These calculated values have been blurred a little, so none is exact

4H-silicon carbide [P6_3mc, hexagonal], complex of substitutional Sc on the Si site and substitutional vanadium on the Si site by approximate HSE06 => transition level above valence band (-1/-2) 2.33 eV
c-Si, Bi on Si's site next to interstitial Si by approximate HSE06 => transition level above valence band (0/-1) 1.15 eV
wurtzite ZnO, 1NN complex of one Si atom in place of a host Zn atom with a single Sn atom replacing Zn by approximate HSE06 (remark: Si_Zn–Sn_Zn(+4) may not be converged) => energy of the +4/+2 transition above the valence band top 1.66 eV
β-Si3N4, B on Si's site next to Ti on Si's site by approximate HSE06 => E_C − ε(0/-1) 4.98 eV
β-Ga2O3, N_O-H_i pair by approximate HSE06 => binding energy (attraction positive) for N_O(+1) + H_i(+1) → N_O–H_i(+2) 0.09 eV
GeO2 [P3121], diffusing Cl interstitials with charge -1, α-quartz by approximate HSE06 => long-range migration barrier (along [0 0 1]) 0.14 eV
wurtzite AlN, zinc at an aluminum site beside lithium substituting for aluminum by approximate HSE06 => (0/-1) level measured from the valence band maximum 1.28 eV
wurtzite GaN, nearest-neighbor pair of a H_i interstitial and Ca substituting for Ga by approximate HSE06 => position of the +1/0 level above the VBM -0.42 eV
bulk 2H-MoS2, Se_S-V_Mo complex by approximate HSE06 (remark: Se_S–v_Mo(-3) may not be converged) => transition level above valence band (-2/-3) 1.67 eV
zinc-blende GaP, nearest-neighbor pair of the Ga vacancy and a Cd atom occupying a Ga site by approximate HSE06 (remark: Cd_Ga–v_Ga can rearrange into a lower defect; v_Ga can rearrange into a lower defect) => energy released by the reaction Cd_Ga(-1) + v_Ga(-3) → Cd_Ga–v_Ga(-4) -0.65 eV
HfZrO4 [Pc], W on Hf's site next to Y on Zr's site, an ordered alloy by approximate HSE06 => binding energy (positive if they attract) (W_Hf(-2) + Y_Zr(-1) → W_Hf–Y_Zr(-3)) -0.27 eV
cubic diamond (C), Be_C-S_C complex by approximate HSE06 => binding energy of the complex formed via Be_C(-2) + S_C(+2) → Be_C–S_C(0) 6.33 eV
ZrO2, mobile interstitial Al [+3], tetragonal by approximate r2SCAN (remark: 1 of the search's elastic bands or relaxations gave no result, which could hide a lower path; The r2SCAN search in 96 sites also met a path whose top is at only about 2.1 eV) => activation energy for migration (within the (0 0 1) plane) 3.56 eV
bcc Mo, F(i) by approximate r2SCAN => diffusion barrier (in all three dimensions) 0.08 eV
monoclinic HfO2 [P21/c], Ba substituting for Hf in the first coordination shell of one Sc atom in place of a host Hf atom by approximate HSE06 => binding energy (Fermi level at the conduction band's bottom) 0.05 eV
crystalline InGaZnO4, with Ga and Zn ordered in rows, substitutional Hf on the In sublattice next to substitutional Si on the Ga sublattice by approximate HSE06 => charge-conserving binding energy for Hf_In(+1) + Si_Ga(+1) → Hf_In–Si_Ga(+2) 0.17 eV
zinc-blende GaAs [F-43m], As_Ga-Ga_As pair by approximate HSE06 => transition level below conduction band (0/-2) 0.12 eV
germanium, C_Ge-In_Ge pair by approximate HSE06 => complex binding energy with E_F at mid-gap 0.62 eV
α-Al2O3 [R-3c], Ge replacing an Al atom next to Ti on the Al site by approximate HSE06 (remark: some electrons of Ge_Al(-3) may be the host's own) => pair binding energy (Ge_Al(-3) + Ti_Al(-1) → Ge_Al–Ti_Al(-4)) -0.47 eV
zinc-blende SiGe, P on Ge's site next to a vacancy of Si, an ordered alloy by approximate HSE06 => transition level above valence band (+1/0) -0.24 eV
zircon, ZrSiO4, nearest-neighbour configuration of Y substituting for Zr and Y substituting for Zr by approximate HSE06 => binding energy (Fermi level at mid-gap) -0.02 eV
bixbyite In2O3 [Ia-3], magnesium replacing an indium atom next to titanium replacing an indium atom by approximate HSE06 => complex binding energy, Mg_In(-1) + Ti_In(+1) → Mg_In–Ti_In(0) 0.77 eV
CaF2 [Fm-3m], O on the F site by approximate HSE06 (remark: the host may rearrange around O_F(+1)) => E(+1/0) − E_VBM 2.12 eV
BN, Fe in interstitial configuration with charge +2, zinc-blende by approximate r2SCAN (remark: At the highest saddle the closed shell isn't the lowest electronic state) => hopping barrier for long-range diffusion (in all three dimensions) 3.83 eV
hexagonal La2O3 [P-3m1], Ge_La-V_La complex by approximate HSE06 (remark: some electrons of Ge_La–v_La(-6) may be the host's own; Ge_La–v_La(-6) may not be converged; Ge_La–v_La can rearrange into a lower defect; the host may rearrange around Ge_La–v_La(-6)) => binding energy evaluated at the conduction band's bottom -0.51 eV
ZnTe [F-43m], substitutional N on the Te site next to a single Te vacancy by approximate HSE06 (remark: the host may rearrange around N_Te–v_Te(-1); N_Te–v_Te can rearrange into a lower defect; v_Te can rearrange into a lower defect) => energy released by the reaction N_Te(-1) + v_Te(0) → N_Te–v_Te(-1) 0.11 eV
alpha-quartz SiO2, carbon on the silicon site by approximate HSE06 => +1/0 charge-state transition energy above the VBM 0.49 eV
cubic Sc2O3 [Ia-3], F on O's site next to F on O's site by approximate HSE06 => (+2/0) level measured from the valence band maximum 5.42 eV
2H-WS2 [P63/mmc], Cl in place of one S atom next to a Mo_W substitution by approximate HSE06 => complex binding energy, Cl_S(0) + Mo_W(0) → Cl_S–Mo_W(0) 0.69 eV